Task: estimate the ML-r2SCAN+rVV10 with HSE06 band edges result for a Pb atom occupying a Bi lattice site (Pb$_{Bi}$) in Bi$_{2}$Te$_{2}$S [R$\bar{3}$m] (remark: further charges may be stable).
Answer: charge-state transition level (1−/0) referenced to the VBM 0.00 eV

Q: What does ML-r2SCAN and r2SCAN+rVV10 give for CdNa$_{2}$Cl$_{4}$ [Pbam]?
A: The static relative permittivity is 7.3.

Q: What does ML-r2SCAN and HSE06 give for BiOF [R$\bar{3}$m]?
A: The static relative permittivity is 37.5.

Task: estimate the ML-r2SCAN with HSE06 band edges result for a Co atom occupying a Hf lattice site (Co$_{Hf}$) in Ba$_{6}$CaHfB$_{6}$O$_{18}$ [R$\bar{3}$] (in the growth limit that most favours this defect) (remark: further charges may be stable).
Answer: formation energy for E$_{F}$ in the middle of the band gap -0.60 eV

Task: estimate the ML-r²SCAN result for a (10$\bar{2}$)-oriented Ca$_{6}$P$_{2}$N surface [P2$_{1}$/c].
Answer: work function 2.78 eV

Task: estimate the ML-r²SCAN result for Sr$_{6}$SiO$_{8}$ [Fm$\bar{3}$m] (at a temperature of 300 K).
Answer: lattice thermal conductivity without isotope scattering 3.6 W/mK

Task: estimate the ML-r2SCAN+rVV10 result for Al$_{20.1}$Si$_{19.3}$O$_{44.2}$N$_{16.4}$ glass (remark: a learned potential made the glass).
Answer: density (d) 2.88 g/cm3

Q: What does ML-r2SCAN with HSE06 band edges give for ScNi$_{2}$Ga on top of GaN(0001) (remark: this method failed a lab check)?
A: The Schottky barrier Φ$_{n}$ is 0.92 eV.

Task: estimate the ML-r²SCAN result for AgNi$_{6}$Cr [P4/mmm].
Answer: bulk modulus K 182 GPa

Task: estimate the ML-r²SCAN result for TlNi2Se2 [I4/mmm].
Answer: unscreened plasma frequency 2.64 eV

Q: What does ML-RPBE give for a (110)-oriented Pd$_{4}$BaP$_{2}$ surface [Cmmm]?
A: The E$_{ad}$ of H using RPBE is -0.16 eV.

Task: estimate the ML model of a dielectric-dependent hybrid with spin–orbit coupling result for the interface of Ba$_{0.5}$Pb$_{0.5}$Ti$_{0.75}$Ge$_{0.25}$O$_{3}$ with Na$_{0.5}$K$_{0.5}$SbO$_{3}$ on a (001) SrTiO$_{3}$ substrate (remark: this method failed a lab check).
Answer: conduction band lineup (K$_{0.5}$Na$_{0.5}$SbO$_{3}$ measured from Ba$_{0.5}$Pb$_{0.5}$Ti$_{0.75}$Ge$_{0.25}$O$_{3}$) -1.73 eV

Q: What does ML-r²SCAN give for a (111)-oriented TiMn$_{3}$O$_{8}$ surface [Pm]?
A: The E$_{surf}$ is 1.04 J/m².

Q: What does ML-r²SCAN give for B-Ge-O glass (cation ratio B:Ge = 95:5) (remark: a learned potential made the glass)?
A: The total dielectric constant (electronic + ionic) is 3.64.

Task: estimate the ML-r2SCAN with HSE06 band edges result for ScSi on top of diamond(111) (remark: this method failed a lab check).
Answer: Schottky barrier Φ$_{n}$ 4.07 eV

Task: estimate the ML-r²SCAN result for Zn$_{2}$Ir$_{8}$P [C2/m].
Answer: shear modulus 116 GPa